Learned estimates of DFT results for known or invented materials (not calculations):

At the ML-DFT-r2SCAN level, amorphous As73Sc17Al10 oxide (remark: a learned potential made the glass) shows a predicted gap with tail states of 3.51 eV.
At the ML-DFT-HSE06 level, amorphous Te$_{0.98}$Y$_{0.02}$O$_{1.573}$N$_{0.278}$ (remark: a learned potential made the glass) shows a predicted gap with tail states of 2.94 eV.
At the ML-DFT-HSE06 level, amorphous Si$_{27}$Se$_{31}$Te$_{42}$ (remark: a learned potential made the glass) shows a predicted gap without tail states of 2.06 eV.
At the ML-r²SCAN+D3 level, amorphous As$_{37}$Ga$_{13}$Se$_{27}$Te$_{23}$ (remark: a learned potential made the glass) shows a predicted gap without tail states of 1.28 eV.
According to ML-DFT-HSE06, amorphous Ge10S90 (remark: a learned potential made the glass) has a predicted gap without tail states of 3.26 eV.
At the ML-DFT-HSE06 level, amorphous Sb16Ga11S60Se13 (remark: a learned potential made the glass) shows a predicted gap without tail states of 1.82 eV.
According to ML-DFT-HSE06, amorphous Ge27Se48S25 (remark: a learned potential made the glass) has a predicted gap without tail states of 2.59 eV.
At the ML-DFT-HSE06 level, amorphous Th47Ge46Y7 oxynitride with 27% N (remark: a learned potential made the glass) shows a predicted gap with tail states of 3.81 eV.
According to ML-DFT-HSE06, amorphous As$_{25}$Se$_{55}$Te$_{20}$ (remark: a learned potential made the glass) has a predicted gap without tail states of 1.80 eV.
At the ML-DFT-HSE06 level, amorphous As$_{14}$Se$_{76}$Te$_{10}$ (remark: a learned potential made the glass) shows a predicted gap without tail states of 1.91 eV.
According to ML-DFT-HSE06, amorphous Si86La14 oxide (remark: a learned potential made the glass) has a predicted gap with tail states of 5.92 eV.
At the ML-DFT-HSE06 level, amorphous Si$_{0.82}$La$_{0.11}$Mg$_{0.07}$O$_{1.163}$N$_{0.475}$ (remark: a learned potential made the glass) shows a predicted gap with tail states of 4.54 eV.